# Approximate values from a learned model

According to ML-r2SCAN meta-GGA, tin in aluminum at 700 K has an intergranular segregation free energy of -0.66 eV.
According to ML-r2SCAN meta-GGA, mercury in iridium at 500 K has an intergranular segregation free energy of -1.02 eV.
At the ML-r2SCAN meta-GGA level, N in Cu at 800 K shows an intergranular segregation free energy of -0.57 eV.
According to ML-r2SCAN meta-GGA, molybdenum in aluminum at 800 K has an intergranular segregation free energy of -0.33 eV.
At the ML-r2SCAN meta-GGA level, manganese in aluminum at 450 K shows an intergranular segregation free energy of -0.10 eV.
According to ML-r2SCAN meta-GGA, molybdenum in titanium at 500 K has an intergranular segregation free energy of -0.40 eV.
At the ML-r2SCAN meta-GGA level, beryllium in copper at 600 K shows an intergranular segregation free energy of -0.40 eV.
According to ML-r2SCAN meta-GGA, tellurium in titanium at 750 K has an intergranular segregation free energy of -0.44 eV.